Estimates for ideal, clean interfaces

I4/m Hf5Te4(100)/Im-3m Mo(110) interface by ML-r²SCAN+rVV10 => work of separation 2.01 J/m²
P63/mmc Er(10-10)/Fd-3m LiGa(100) interface by ML-r²SCAN+rVV10 => work of separation 2.15 J/m²
P63/mcm Y5Ge3(10-10) on Fm-3m Ag(100) by ML-r²SCAN+rVV10 => work of separation 2.17 J/m²
TaN-terminated ε-TaN-type TaN(0001)–Cr(110) interface by ML-r²SCAN+rVV10 (remark: this method has passed no lab check, and failed one on pairs that react) => work of separation 3.61 J/m²
P-3m1 Ta2C(0001)/I-42m Cu2CdSiTe4(103) interface by ML-r²SCAN+rVV10 (remark: this method failed a lab check: work of separation) => work of separation 2.63 J/m²
Pnma ZrPtGe(001) on I4/mmm Ba2PbO4(110) by ML-r²SCAN+rVV10 (remark: this method failed a lab check: work of separation) => work of separation 2.45 J/m²
P21/c Pb2O3(10-1) on Pnma LaYO3(100) by ML-r²SCAN+rVV10 => work of separation 1.92 J/m²
Fm-3m Rh(110)/I-42d CdSnP2(110) interface by ML-r²SCAN+rVV10 (remark: this method failed a lab check: work of separation) => work of separation 3.58 J/m²
I4/mcm Mo5Ge3(110)/Fm-3m Pt(110) interface by ML-r²SCAN+rVV10 => work of separation 4.46 J/m²
P-6m2 TaN(11-20)/P4/mmm PdHg(101) interface by ML-r²SCAN+rVV10 => work of separation 2.63 J/m²
R-3m MgCN2(01-12)/Cmc21 Si2N2O(110) interface by ML-r²SCAN+rVV10 => work of separation 1.34 J/m²
P63/mmc Ta3AlC2(0001)/Immm Rb2PtS2(001) interface by ML-r²SCAN+rVV10 (remark: this method failed a lab check: work of separation) => work of separation 0.64 J/m²